Estimated by a model fitted to DFT

{"formula": "Cmcm Hf3AlN(021)/P21/m ZrTe3(001) junction", "xc": "surrogate r2SCAN+rVV10", "work of separation [J/m²]": 1.7}
{"formula": "F-43m CdS(111)A/P-3m1 BaMg2Bi2(0001) junction", "xc": "surrogate r2SCAN+rVV10", "work of separation [J/m²]": 0.9}
{"formula": "Pm-3m YbIn(111) on Cmcm TiSi2(001)", "xc": "surrogate r2SCAN+rVV10", "work of separation [J/m²]": 2}
{"formula": "Fm-3m Ag(100)/Pnma SrRuO3(010) junction", "xc": "surrogate r2SCAN+rVV10", "work of separation [J/m²]": 1.7}